crystal  theory  n-type Schottky barrier [eV]
Mo(110) bonded to Ca-terminated CaTiO₃(010) (orthorhombic perovskite type)  ML-r²SCAN+rVV10 with HSE06 band edges  0.3
Mg(0001) bonded to Hf-terminated SrHfO₃(010) (orthorhombic perovskite type)  ML-r²SCAN+rVV10 with HSE06 band edges  1.4
V(110) bonded to SrMoO₄(112) (scheelite type)  ML-r²SCAN+rVV10 with HSE06 band edges  0.7
TiN(001) bonded to YTaO₄(010) (M′-fergusonite type)  ML-r²SCAN+rVV10 with HSE06 band edges  0.5